Estimated by a model fitted to DFT

With surrogate r2SCAN meta-GGA, we obtain for Te migration by the interstitial mechanism in ZrO2 (space group P21/c) (monoclinic, charge +2) a migration barrier of 2.35 eV.
Calculations on Ni migration by the interstitial mechanism in GaAs (space group F-43m) (zinc-blende, charge +2) with surrogate r2SCAN meta-GGA yield a migration barrier of 0.69 eV.
With surrogate r2SCAN meta-GGA, we obtain for Ca migration by the interstitial mechanism in InGaZnO4 (space group P2/m) (ordered crystalline, charge +2) a migration barrier of 1.1 eV.
With estimated HSE06 hybrid DFT, we obtain for C on O's site next to Ge on Ga's site in β-Ga2O3 (space group C2/m) a binding energy (positive if they attract) (C_O(-2) + Ge_Ga(+1) → C_O–Ge_Ga(-1)) of 1.61 eV.
With estimated HSE06 hybrid DFT, we obtain for the Se–C complex (Se_O–C_i) in c-indium oxide (remark: shallow levels aren't counted) a transition level above valence band (+2/0) of 2.33 eV.
With estimated r2SCAN meta-GGA, we obtain for diffusion of N-site Cl via N vacancies in gallium nitride (GaN) (+3 charge state) a migration barrier of 3.86 eV.
Calculations on Li on Zn's site next to interstitial Na in wurtzite ZnO (space group P63mc) with ML-HSE06 hybrid DFT yield a binding energy (positive if they attract) (between neutral defects) of 3.22 eV.
With surrogate HSE06 hybrid DFT, we obtain for C on As's site next to Fe on Al's site in zinc-blende AlAs (space group F-43m) a binding energy (positive if they attract) (C_As(-1) + Fe_Al(0) → C_As–Fe_Al(-1)) of 0.08 eV.
With ML-HSE06 hybrid DFT, we obtain for the P–Li complex (P_Si–Li_i) in silicon (Si) a binding energy (positive if they attract) (P_Si(+1) + Li_i(+1) + 2 e⁻ → P_Si–Li_i(0)) of -0.01 eV.
Calculations on the In–Ti complex (In_Al–Ti_Al) in sapphire (alumina) with ML-HSE06 hybrid DFT yield a binding energy (positive if they attract) (In_Al(-2) + Ti_Al(-1) → In_Al–Ti_Al(-3)) of -0.23 eV.
Calculations on interstitial Ru diffusion in gallium antimonide (GaSb) (+2 charge state) with ML-predicted r2SCAN meta-GGA yield a migration barrier of 1.01 eV.
With surrogate HSE06 hybrid DFT, we obtain for the Cu–K complex (Cu_Si–K_i) in alpha-quartz silica a binding energy (positive if they attract) (Cu_Si(-2) + K_i(+1) → Cu_Si–K_i(-1)) of 3 eV.
With ML-predicted HSE06 hybrid DFT, we obtain for the Ge–W complex (Ge_Zn–W_Zn) in zinc telluride (ZnTe) a binding energy (positive if they attract) (Ge_Zn(0) + W_Zn(+1) → Ge_Zn–W_Zn(+1)) of 0.21 eV.
Calculations on the Y–O complex (Y_Hf–O_i) in monoclinic hafnium oxide (space group P21/c, No. 14) with ML-HSE06 hybrid DFT yield a binding energy (positive if they attract) (between neutral defects) of 1.08 eV.
With ML-predicted HSE06 hybrid DFT, we obtain for the Nb–O complex (Nb_B–O_N) in h-boron nitride a binding energy (positive if they attract) (Fermi level at the valence band's top) of -1.58 eV.
With ML-predicted HSE06 hybrid DFT, we obtain for the Be–Zr complex (Be_W–Zr_W) in 2H-tungsten diselenide (remark: shallow levels aren't counted) a transition level above valence band (-2/-3) of 1.3 eV.
Calculations on the As–Be complex (As_Hf–Be_Hf) in zircon-type hafnium silicate with ML-predicted HSE06 hybrid DFT yield a binding energy (positive if they attract) (As_Hf(-1) + Be_Hf(-2) → As_Hf–Be_Hf(-3)) of -0.11 eV.
Calculations on the Hf–Na complex (Hf_La–Na_La) in hexagonal lanthanum oxide with surrogate HSE06 hybrid DFT yield a binding energy (positive if they attract) (Hf_La(0) + Na_La(-2) → Hf_La–Na_La(-2)) of 0.34 eV.
With surrogate HSE06 hybrid DFT, we obtain for the As–Mg complex (As_O–Mg_Ti) in rutile titanium dioxide a binding energy (positive if they attract) (between neutral defects) of 3.42 eV.
Calculations on the Si–O complex (Si_O–O_i) in HZO (HfZrO4) (space group Pc, No. 7) (an ordered alloy) with surrogate HSE06 hybrid DFT yield a binding energy (positive if they attract) (Si_O(-2) + O_i(-2) → Si_O–O_i(-4)) of 0.16 eV.
With ML-estimated r2SCAN meta-GGA, we obtain for Mo migration by the interstitial mechanism in CaF2 (space group Fm-3m) (fluorite-type, charge +3) a migration barrier of 2.73 eV.
With estimated HSE06 hybrid DFT, we obtain for Ga on Sn's site next to Si on Sn's site in α-SnO (space group P4/nmm) a binding energy (positive if they attract) (Ga_Sn(+1) + Si_Sn(0) → Ga_Sn–Si_Sn(+1)) of 0.15 eV.
With ML-predicted r2SCAN meta-GGA, we obtain for interstitial Sn diffusion in InGaAs2 (space group P-4m2, No. 115) (ordered zinc-blende, neutral) a migration barrier of 0.6 eV.
With ML-predicted HSE06 hybrid DFT, we obtain for the B–Li complex (B_C–Li_i) in 4H-silicon carbide (space group P63mc, No. 186) (remark: shallow levels aren't counted) a transition level above valence band (+1/0) of 0.2 eV.
With ML-predicted HSE06 hybrid DFT, we obtain for the Mn–Y complex (Mn_Al–Y_Al) in aluminum nitride (AlN) (remark: shallow levels aren't counted) a transition level above valence band (+1/0) of 1.33 eV.
With surrogate HSE06 hybrid DFT, we obtain for the Na–K complex (Na_Be–K_i) in wurtzite beryllium oxide (space group P63mc, No. 186) a binding energy (positive if they attract) (Fermi level at the valence band's top) of 0.06 eV.
Calculations on the Mo–P complex (Mo_In–P_In) in indium phosphide (InP) with ML-estimated HSE06 hybrid DFT (remark: shallow levels aren't counted) yield a transition level above valence band (+1/0) of 1.16 eV.
With ML-predicted HSE06 hybrid DFT, we obtain for C on O's site next to P on Ge's site in alpha-quartz GeO2 (space group P3121) (remark: shallow levels aren't counted) a transition level below conduction band (0/-1) of 1.3 eV.
With ML-estimated HSE06 hybrid DFT, we obtain for Sb on Ge's site next to interstitial Cu in diamond-cubic Ge (space group Fd-3m) a binding energy (positive if they attract) (Sb_Ge(+1) + Cu_i(+1) + 2 e⁻ → Sb_Ge–Cu_i(0)) of -0.11 eV.
With ML-predicted HSE06 hybrid DFT, we obtain for the Zr–H complex (Zr_Si–H_i) in beta-silicon nitride (space group P63/m, No. 176) (remark: shallow levels aren't counted) a transition level above valence band (+1/-1) of 3.01 eV.
Calculations on Be on Cd's site next to Hf on Cd's site in zinc-blende CdTe (space group F-43m) with estimated HSE06 hybrid DFT yield a binding energy (positive if they attract) (Be_Cd(0) + Hf_Cd(+2) → Be_Cd–Hf_Cd(+2)) of 0.07 eV.
With ML-predicted r2SCAN meta-GGA, we obtain for Pt migration by the interstitial mechanism in MoS2 (space group P63/mmc) (bulk 2H, charge +1) a migration barrier of 0.77 eV.